These calculated values have been blurred a little, so none is exact

rhombohedral LaAlO3 (space group R-3c), Ca occupying one La site adjacent to Si substituting for Al by approximate HSE06 -> energy gain upon Ca_La(-1) + Si_Al(+1) → Ca_La–Si_Al(0) 0.23 eV
α-Al2O3, C_O-N_O pair by approximate HSE06 -> binding energy of the 0 complex 2.18 eV
monoclinic ZrO2, nearest-neighbor pair of N at an O site and substitutional Mg on the Zr sublattice by approximate HSE06 -> complex binding energy, Mg_Zr(-2) + N_O(+2) → Mg_Zr–N_O(0) 1.5 eV
alpha-SnO (space group P4/nmm), interstitial H atom as a nearest neighbour of one K atom in place of a host Sn atom by approximate HSE06 -> neutral-state association energy 1.16 eV
monoclinic HfO2 (space group P21/c), Al_Hf-F_O pair by approximate HSE06 -> binding energy, neutral complex from neutral partners 5.22 eV
bixbyite Y2O3, substitutional nitrogen on the oxygen sublattice paired with nitrogen replacing an oxygen atom by approximate HSE06 -> pair binding energy at total charge +1 2.63 eV
InGaZnO4 (space group P2/m), Ga_Zn-Li_Zn complex, an ordered alloy by approximate HSE06 -> binding energy (positive if they attract) (Ga_Zn(+1) + Li_Zn(0) → Ga_Zn–Li_Zn(+1)) -0.21 eV
bixbyite Sc2O3, 1NN complex of the N-on-O substitution with Si at a site normally held by Sc by approximate HSE06 -> neutral-state association energy 3.96 eV
zinc-blende CdTe (space group F-43m), Ag_Cd-Cl_Te complex by approximate HSE06 -> binding energy when E_F lies at mid-gap 0.74 eV
diamond cubic Si, Al on the Si site next to a vacant Si site by approximate HSE06 -> energy lowering upon pairing, Al_Si(-1) + v_Si(+2) → Al_Si–v_Si(+1) 1.73 eV
Hf0.5Zr0.5O2 in hafnia's polar orthorhombic form, with Hf and Zr in alternate (001) planes, F on the O sublattice paired with Sc occupying one Hf site at nearest-neighbour distance by approximate HSE06 -> E_B (neutral) 4.98 eV
w-AlN, nearest-neighbour pair of Zn substituting for Al and Ga substituting for Al by approximate HSE06 -> complex binding energy, Ga_Al(0) + Zn_Al(-1) → Ga_Al–Zn_Al(-1) -0.23 eV
diamond, C_i defect and one P atom in place of a host C atom side by side by approximate HSE06 (remark: P_C–C_i(0) is lower with its parts further apart) -> charge-neutral pair binding energy 3.37 eV
diamond-cubic Ge (space group Fd-3m), Bi-on-Ge substitution in the first coordination shell of Si substituting for Ge by approximate HSE06 -> binding energy when E_F lies at the conduction band's bottom 0.21 eV
β-Si3N4, P on the Si site next to a missing N atom by approximate HSE06 (remark: P_Si–v_N can rearrange into a lower defect) -> neutral-state association energy 3.53 eV
4H-SiC (space group P63mc), N_i interstitial beside substitutional Cl on the C sublattice by approximate HSE06 (remark: N_i can rearrange into a lower defect) -> Fermi-level-dependent binding energy at the conduction band's bottom 1.99 eV
α-quartz SiO2, nearest-neighbour pair of the C_Si substitutional defect and As substituting for Si by approximate HSE06 -> binding energy for all-neutral constituents 0.49 eV
bixbyite In2O3 (space group Ia-3), V_In-V_O pair by approximate HSE06 (remark: the host may rearrange around v_In–v_O(+3); the host may rearrange around v_In(+1)) -> complex binding energy, v_In(+1) + v_O(+2) → v_In–v_O(+3) 0.88 eV
β-Ga2O3, 1NN complex of substitutional F on the O site with N occupying one O site by approximate HSE06 -> binding energy associated with F_O(+1) + N_O(+1) → F_O–N_O(+2) -0.51 eV
wurtzite GaN (space group P63mc), F replacing a N atom paired with S replacing a N atom by approximate HSE06 -> binding energy for all-neutral constituents 0.91 eV
wurtzite ZnO (space group P63mc), first-neighbour pair formed by N substituting for O and the Li-on-Zn substitution by approximate HSE06 (remark: the host may rearrange around Li_Zn–N_O(+4); a level of Li_Zn(0) may be missing; Li_Zn probably holds its hole too weakly here; the host may rearrange around N_O(+3)) -> binding energy at E_F = the valence band's top 3.05 eV
sphalerite ZnSe, complex of one N atom in place of a host Se atom and the V_Se defect at nearest-neighbour separation by approximate HSE06 -> binding energy with pair and constituents neutral 1.72 eV
sinoite (Si2N2O), one H atom in an interstitial position immediately neighbouring substitutional O on the N site by approximate HSE06 (remark: the host may rearrange around O_N–H_i(-2); some electrons of O_N(-3) may be the host's own) -> binding energy at E_F = the conduction band's bottom -0.54 eV
hexagonal La2O3 (space group P-3m1), vacant La site directly beside an empty O lattice site by approximate HSE06 (remark: the host may rearrange around v_La–v_O(+2); a lower state of v_La–v_O(+2) may be missing; the host may rearrange around v_La(0)) -> binding energy (positive if they attract) (v_La(0) + v_O(+2) → v_La–v_O(+2)) 0.61 eV
alpha-quartz GeO2, nearest-neighbor pair of an O vacancy and Y at a Ge site by approximate HSE06 (remark: Y_Ge can rearrange into a lower defect) -> neutral-state association energy 2.32 eV
zinc-blende GaAs (space group F-43m), one O atom in place of a host As atom as a nearest neighbour of Cu substituting for Ga by approximate HSE06 -> binding energy evaluated at the valence band's top 0.69 eV
B3 AlAs, O_As-V_Al complex by approximate HSE06 (remark: v_Al can rearrange into a lower defect) -> binding energy of the pair in charge state +1 1.23 eV
rutile SnO2, nearest-neighbor pair of a Zn_Sn substitution and substitutional nitrogen on the oxygen sublattice by approximate HSE06 -> binding energy (positive if they attract) (N_O(0) + Zn_Sn(-2) → N_O–Zn_Sn(-2)) 0.58 eV
bulk hexagonal BN, O substituting for N paired with interstitial H by approximate HSE06 -> energy lowering upon pairing, O_N(+1) + H_i(-1) → O_N–H_i(0) 2.59 eV